Values estimated by a neural network for real and hypothetical materials (not calculations):

cubic magnesium arsenide (space group Ia$\bar{3}$), (111) facet by ML-r2SCAN -> ionization potential (IP) 4.45 eV
Ba3PtAs2 (space group R-3m), (01-12) surface by ML-r2SCAN -> ionization potential (IP) 2.37 eV
AgSr$_{2}$AlSe$_{4}$ (space group I$\bar{4}$2m), (102) facet by ML-r2SCAN+rVV10 -> ionization potential (IP) 4.74 eV
CdInAsTe (space group Pmn21), (010) surface by ML-r2SCAN -> ionization potential (IP) 5.18 eV
CuV2O6 (space group P-1), (10-1) surface by ML-r2SCAN -> ionization potential (IP) 7.69 eV
aluminum arsenite (AlAsO$_{3}$) (space group P$\bar{1}$), (001) facet by ML-r2SCAN+rVV10 -> ionization potential (IP) 6.31 eV
Fe4Te3Se3 (space group Pmmn), (001) surface by ML-r2SCAN -> ionization potential (IP) 5.21 eV
Sr2GaSbO6 (space group Fm-3m), (331) surface by ML-r2SCAN -> ionization potential (IP) 5.46 eV
K$_{2}$Cu$_{3}$OsO$_{7}$ (space group R$\bar{3}$c), (10$\bar{1}$7) facet by ML-r2SCAN -> ionization potential (IP) 4.10 eV
Sb4GeO8 (space group F-43m), (100) surface by ML-r2SCAN -> ionization potential (IP) 5.81 eV
Ba$_{2}$SrF$_{6}$ (space group Immm), (114) facet by ML-r2SCAN -> ionization potential (IP) 7.59 eV
LiY$_{5}$S$_{8}$ (space group I$\bar{4}$), (211) facet by ML-r2SCAN -> ionization potential (IP) 5.59 eV
RbNaCaLu$_{4}$O$_{8}$ (space group Cmc2$_{1}$), (110) facet by ML-r2SCAN -> ionization potential (IP) 4.20 eV
SrAuScSe3 (space group Cmcm), (104) surface by ML-r2SCAN -> ionization potential (IP) 4.80 eV
Be$_{5}$SeS$_{4}$ (space group I$\bar{4}$), (110) facet by ML-r2SCAN+rVV10 -> ionization potential (IP) 6.63 eV
Cu$_{8}$GeS$_{6}$ (space group Pna2$_{1}$), (120) facet by ML-r2SCAN+rVV10 -> ionization potential (IP) 5.10 eV
SrBeSiO4 (space group P4122), (112) surface by ML-r2SCAN -> ionization potential (IP) 5.96 eV
PtTiO$_{4}$ (space group I4$_{1}$md), (211) facet by ML-r2SCAN+U -> ionization potential (IP) 6.77 eV
Bi$_{2}$HfO$_{4}$F$_{2}$ (space group P$\bar{3}$m1), (0001) facet by ML-r2SCAN+rVV10 -> ionization potential (IP) 6.88 eV
Li6CuCl8 (space group P-3m1), (10-12) surface by ML-r2SCAN+D4 -> ionization potential (IP) 6.65 eV
Sn7SiO16 (space group R-3), (11-20) surface by ML-r2SCAN -> ionization potential (IP) 7.44 eV
Cs$_{3}$Rb$_{3}$Zr$_{3}$Cu$_{6}$Si$_{2}$Se$_{18}$ (space group P$\bar{1}$), ($\bar{1}$11) facet by ML-r2SCAN -> ionization potential (IP) 4.21 eV
indium oxide (In$_{2}$O$_{3}$) (space group R$\bar{3}$m), (01$\bar{1}$5) facet by ML-r2SCAN+rVV10 -> ionization potential (IP) 6.70 eV
silver bismuth sulfide (AgBiS$_{2}$) (space group Fd$\bar{3}$m), (100) facet by ML-r2SCAN+rVV10 -> ionization potential (IP) 4.63 eV